Machine-learning estimates, not calculations

Formula  Case  Functional  Binding energy of the neutral pair [eV]
bixbyite Sc2O3  substitutional Mg on the Sc site and a single W atom replacing Sc on neighbouring sites  ML-predicted HSE06  4.33